| Formula | Symmetry | Case | Functional | Result |
|---|---|---|---|---|
| Dy7SbAs2O | Cm | - | ML-r2SCAN | permittivity at 633 nm (ε1) 2.2 |
| CoAg2F9 | C2, No. 5 | - | ML-HSE06 | predicted least direct gap 2.04 eV |
| AgCrHfS4 | Imma, No. 74 | - | ML-DD-r2SCANH with spin-orbit coupling | excess of the least direct gap over the band gap by DD-r2SCANH 0.020 eV |
| Hf8Ti3GeO20 | F222 | - | ML-r2SCAN+U shifted to the HSE06 gap | Abbe number 10.3 |
| Sr2Pd12Ge7 | P-6 | - | ML-r2SCAN | states at the Fermi level 0.414 per eV per atom |
| ZrRh2Pd2 | P-3m1 | - | ML-r2SCAN | elastic constant (C33) 302 GPa |
| Mg2V4Pt2B | I4/mmm | - | ML-r2SCAN | interband ε2 (1.5 eV) 28.6 |
| (1 0 0) Rb2P3O8 surface | P4bm, No. 100 | - | ML-r2SCAN+U | tensile surface stress averaged over directions 0.17 N/m |
| RbNaO | Pnma | at 300 K | ML-r2SCAN | tunnelling percent of conductivity 16.0 |
| Ti4Ag2MoPbSe10 | P2/m | - | ML-r2SCAN | volume 22.2 Å³ per atom |
| BaGe(PO4)2 | C2/m, No. 12 | - | ML-r2SCAN | electron polaron binding 183 meV |
| SrLa3Se4 | Cmmm, No. 65 | - | ML-r2SCAN+rVV10 | volume 28.5 Å³ per atom |
| Sr2HfTe4 | R-3, No. 148 | - | ML-r2SCAN+rVV10 | elastic constant (C44) 12.8 GPa |
| SrMg2Sb2 | P-3m1, No. 164 | - | ML-HSE06 | refractive index 2.92 |
| La2Ag6Zn | P-3m1, No. 164 | - | ML-r2SCAN | Poisson ratio 0.402 |
| Sc2Cu2Zn | Immm, No. 71 | - | ML-r2SCAN | mean interband ε2 from 800 to 2500 nm 42.2 |